# A fitted model's guesses for possibly hypothetical materials

compound	space group	functional	remark	result
Ru2Cr3	I4/mmm	ML-r²SCAN	-	interband ε2 (5 eV) 10
Ac2Fe3Ga4	Cmcm	ML-r²SCAN	-	magnetisation 0.00 T
YGaSn3SbTe2	P2/m	ML-r²SCAN+rVV10	-	elastic constant (C44) 22 GPa
Fe(110) bonded to ZnO(11−20) (wurtzite type)	-	ML-r²SCAN+rVV10	this method failed a lab check	contact angle 105 degrees
Rb4Ce3YSe8	R-3m	ML-r²SCAN+rVV10 shifted to the HSE06 gap	-	refractive index at 589 nm 2.1
LaYRu2Si2	P4mm	ML-r²SCAN	-	bulk over shear modulus 1.7
BaCuNiF6	C2	ML-r²SCAN+U	-	net moment 0.19 μB/atom
Sc3CuIn2	P4/mmm	ML-r²SCAN	-	interband ε2 (1.25 eV) 21